ML-HSE06 with spin–orbit coupling gives Al0.4375Ga0.5625Sb/AlAs0.4375Sb0.5625 on InP(001) (remark: this method failed a lab check) a valence band lineup (Al0.4375Ga0.5625Sb measured from AlAs0.4375Sb0.5625) of 0.7 eV.
ML-HSE06 gives Zn3LaAs3(0001) surface [P63/mmc] (from the bulk band edges) an ionization potential of 4.9 eV.
ML-r2SCAN predicts that non-crystalline Ta0.68Al0.19Te0.13O2.245 (remark: a learned potential made the glass) has a total dielectric constant (electronic + ionic) of 16.
ML-r2SCAN predicts that amorphous Al58Si42 oxide (remark: a learned potential made the glass) has an energy of formation per atom of -3.0 eV atom⁻¹.